Task: estimate the ML-r²SCAN result for AlTiTa (space group #62).
Answer: inverse volume compressibility 150 GPa

Task: estimate the ML-r²SCAN+rVV10 result for InY4S3 (space group #65).
Answer: inverse volume compressibility 80 GPa

Task: estimate the ML-r²SCAN result for AgTbO2 (space group #166).
Answer: inverse volume compressibility 112 GPa

Task: estimate the ML-r²SCAN result for Ba2Si8BPPt16 (space group #166).
Answer: inverse volume compressibility 160 GPa

Task: estimate the ML-r²SCAN+rVV10 result for AgBS2 (space group #18).
Answer: inverse volume compressibility 42 GPa

Task: estimate the ML-r²SCAN result for ZrCuSiBi (space group P4/nmm).
Answer: inverse volume compressibility 82 GPa

Q: What does ML-r²SCAN give for TiNa2RbCsO4 (space group #46)?
A: The inverse volume compressibility is 47 GPa.

Q: What does ML-r²SCAN give for Pt6Ca2SiP (space group #166)?
A: The inverse volume compressibility is 148 GPa.

Task: estimate the ML-r²SCAN result for InCo2V2Sb (space group #122).
Answer: inverse volume compressibility 152 GPa

Task: estimate the ML-r²SCAN result for Cu2ZnCaBa2F12 (space group #2).
Answer: inverse volume compressibility 58 GPa

Task: estimate the ML-r²SCAN result for ordered RbCaAl0.5In0.5F6 (space group #1).
Answer: inverse volume compressibility 42 GPa

Q: What does ML-r²SCAN give for RhNiMo2 (space group #25)?
A: The inverse volume compressibility is 278 GPa.